Crystal  Space group  Functional  Normal-incidence reflectance below the band gap
PdBaS₂O₇  P2₁  ML-r2SCAN and r2SCAN+rVV10  0.071
MnZrNbO6  P42nm  ML-HSE06  0.150
NiB₄O₇  Immm  ML-HSE06  0.080
RhSi₃As₂  P1  ML-r2SCAN  0.391
InAgTeS  Cc  ML-r2SCAN and r2SCAN+rVV10  0.236
LiK₃C₄Br₂₀O₈  P-1  ML-r2SCAN  0.077
Ca2Al2O5  P212121  ML-r2SCAN  0.073
Sc2Sn2O7  P21/m  ML-r2SCAN  0.112
Fe₃LaSr₂O₈  P4/mmm  ML-r2SCAN+U and HSE06  0.139
AgBiS₂  P-42₁m  ML-HSE06  0.291
Zr4As3PO18  C2221  ML-HSE06  0.079
Cd₄Sr₉Ge₄Te₅As₈  C2/c  ML-r2SCAN and r2SCAN+rVV10  0.274